Output of a DFT surrogate for possibly hypothetical materials:

* Ti5B2 (C2/c): ML-r²SCAN+rVV10 bulk modulus 154 GPa